Machine-learning estimates, not calculations

Compound; Functional; Remark; Result
tetragonal FeNi(100) on top of B3 BeTe(110); ML-r²SCAN+rVV10; this method failed a lab check: work of separation; work of separation (WoS) 1.48 J/m^2
cubic Laves phase YRh2(100) on top of M'-type GdTaO4(001); ML-r²SCAN+rVV10; this method failed a lab check: work of separation; work of separation (WoS) 2.01 J/m^2
cubic Nb3Pt(100) on top of orthorhombic Nb3B4(001); ML-r²SCAN+rVV10; -; work of separation (WoS) 4.58 J/m^2
MgCu2-type YPt2(100) on top of orthorhombic MoO3(100); ML-r²SCAN+rVV10; this method failed a lab check: work of separation; work of separation (WoS) 3.25 J/m^2
Fm-3m AcH2(111) on Fd-3m ZrW2(111); ML-r²SCAN+rVV10; -; work of separation (WoS) 2.49 J/m^2
TiSi2(010) [Fddd] on top of monoclinic Pd5B2(100); ML-r²SCAN+rVV10; -; work of separation (WoS) 3.39 J/m^2
Tl(0001) on Mo2B(101) (CuAl2 structure); ML-r²SCAN+rVV10; this method has passed no lab check, and failed one on pairs that react; interfacial cleavage energy 1.99 J/m^2
P63/mmc AuSn(10-10) on P-3m1 MgAl2C2(0001); ML-r²SCAN+rVV10; this method failed a lab check: work of separation; work of separation (WoS) 1.03 J/m^2
P42/mnm IrO2(101) on P6/mmm LaGa2(0001); ML-r²SCAN+rVV10; -; work of separation (WoS) 4.17 J/m^2
tetragonal HfSiS(001) on top of hexagonal Pd2Ge(11-21); ML-r²SCAN+rVV10; -; work of separation (WoS) 0.86 J/m^2
P63/mmc Cd(0001) on Fm-3m NiSi2(111); ML-r²SCAN+rVV10; -; work of separation (WoS) 1.26 J/m^2
monoclinic Nb2Se3(10-1) on top of cubic LaTe(100); ML-r²SCAN+rVV10; -; work of separation (WoS) 1.1 J/m^2
P63mc ZnO(10-10) on P63/mmc InGaO3(10-12); ML-r²SCAN+rVV10; -; work of separation (WoS) 1.23 J/m^2
tetragonal FePt(001) on top of cubic Si(100); ML-r²SCAN+rVV10; this method failed a lab check: work of separation; work of separation (WoS) 4.88 J/m^2
P63/mmc Re(0001) on I4/mcm Nb5Si3(100); ML-r²SCAN+rVV10; -; work of separation (WoS) 4.59 J/m^2
bct In(101) on top of hexagonal WC(10-10); ML-r²SCAN+rVV10; -; work of separation (WoS) 1.88 J/m^2